film of CuAu (101) on anti-rutile-type Ti₂N (111) | ML-r2SCAN+rVV10 (remark: this method failed a lab check) | work of separation: 2.70 J/m²
La(001) on LiYF4(112) (scheelite structure) | ML-r2SCAN+rVV10 (remark: this method failed a lab check) | work of separation: 0.69 J/m²
film of NiAl (110) on Mo-terminated tungsten carbide-type MoC (0001) | ML-r2SCAN+rVV10 (remark: this method failed a lab check) | work of separation: 4.08 J/m²
film of RuAl (110) on N-terminated δ-MoN-type MoN (11−20) | ML-r2SCAN+rVV10 (remark: this method failed a lab check) | work of separation: 2.68 J/m²
film of Bi (0001) on ζ-Fe2N-type V₂C (111) | ML-r2SCAN+rVV10 (remark: this method failed a lab check) | work of separation: 1.81 J/m²
film of Sb (0001) on Ca-terminated orthorhombic perovskite-type CaSnO₃ (010) | ML-r2SCAN+rVV10 (remark: this method failed a lab check) | work of separation: 0.38 J/m²
film of Pt (111) on Si-terminated FeSi-type CoSi (111) | ML-r2SCAN+rVV10 (remark: this method failed a lab check) | work of separation: 3.94 J/m²
film of RuAl (110) on Hf-terminated orthorhombic perovskite-type SrHfO₃ (010) | ML-r2SCAN+rVV10 (remark: this method failed a lab check) | work of separation: 1.49 J/m²
film of Pd (001) on rutile-type RuO₂ (110) | ML-r2SCAN+rVV10 (remark: this method failed a lab check) | work of separation: 2.01 J/m²
Pt3Sn(111) on YF3(111) (β-YF3 structure) | ML-r2SCAN+rVV10 (remark: this method failed a lab check) | work of separation: 0.56 J/m²
Au(111) on Ti-ended Ti5Si3(10−11) (Mn5Si3 structure) | ML-r2SCAN+rVV10 (remark: this method failed a lab check) | work of separation: 3.35 J/m²
film of RuAl (110) on C-terminated antiperovskite-type Ti₃AlC (001) | ML-r2SCAN+rVV10 (remark: this method failed a lab check) | work of separation: 4.06 J/m²